Properties predicted by machine learning for real and hypothetical materials:

## amorphous Sb14Si12S74
ML-r²SCAN+D3 results
remark: a learned potential made the glass
formation energy: -0.25 eV/atom

## amorphous Sb76Ti24 oxide
ML-r²SCAN results
remark: a learned potential made the glass
formation energy: -2.00 eV/atom

## amorphous Si0.56Mg0.24Y0.2O1.029N0.42
ML-r²SCAN results
remark: a learned potential made the glass
formation energy: -2.53 eV/atom

## amorphous Si19As17Se64
ML-r²SCAN+D3 results
remark: a learned potential made the glass
formation energy: -0.24 eV/atom

## amorphous Si70Nd30 oxynitride with 35% N
ML-r²SCAN results
remark: a learned potential made the glass
formation energy: -2.43 eV/atom

## amorphous As73Al27 oxide
ML-r²SCAN results
remark: a learned potential made the glass
formation energy: -2.20 eV/atom

## amorphous Ga18Ge35Sb14Te11S22
ML-r²SCAN+D3 results
remark: a learned potential made the glass
formation energy: -0.16 eV/atom

## amorphous (MgO)0.601(Ta2O5)0.156(SiO2)0.243
ML-r²SCAN results
remark: a learned potential made the glass
formation energy: -2.95 eV/atom